Machine-learning estimates, not calculations

monoclinic ZrO2, complex of a Li atom at an interstitial site and a Ni interstitial by surrogate HSE06 (remark: shallow levels aren't counted) -> +2/+1 charge-state transition energy above the VBM 2.93 eV
α-quartz SiO2, 1NN complex of N at a site normally held by O with Cu at an interstitial site by estimated HSE06 (remark: shallow levels aren't counted) -> thermodynamic +2/+1 level above the valence band 0.73 eV
baddeleyite-type HfO2, empty Hf lattice site next to N on the O sublattice by estimated HSE06 (remark: shallow levels aren't counted) -> transition level above valence band (-3/-5) 3.26 eV
silicon, Ag at a site normally held by Si and Ni substituting for Si side by side by ML-predicted HSE06 (remark: shallow levels aren't counted) -> +1/0 ionization level above the VBM 0.28 eV
3C-SiC, interstitial N atom next to Sn occupying one Si site by ML-predicted HSE06 (remark: shallow levels aren't counted) -> +1/0 level relative to the VBM 1.08 eV
α-Al2O3, Br substituting for O paired with a Li atom occupying an Al site by ML-HSE06 (remark: shallow levels aren't counted) -> transition level above valence band (+3/+1) 0.59 eV
germanium, single F interstitial adjacent to the Ni_i defect by ML-HSE06 (remark: shallow levels aren't counted) -> transition level above valence band (+1/-1) 0.11 eV
wurtzite ZnO in P63mc, As on O's site next to In on Zn's site by ML-HSE06 (remark: shallow levels aren't counted) -> +1/0 charge-state transition energy above the VBM 0.94 eV
wurtzite AlN, Sb on Al's site next to a vacancy of Al by estimated HSE06 (remark: shallow levels aren't counted) -> thermodynamic 0/-1 level above the valence band 2.02 eV
β-Ga2O3, substitutional Cu on the Ga site as a nearest neighbour of Ti at a site normally held by Ga by estimated HSE06 (remark: shallow levels aren't counted) -> location of ε(+2/+1) above the valence band edge 0.21 eV
zinc-blende SiGe in F-43m, substitutional Fe on the Si site next to the B_Ge substitutional defect, an ordered alloy by ML-predicted HSE06 (remark: shallow levels aren't counted) -> ε(0/-1) above the valence band maximum 0.37 eV
β-Si3N4, V_N-O_i pair by ML-estimated HSE06 (remark: shallow levels aren't counted) -> E(+1/-1) − E_VBM 1.88 eV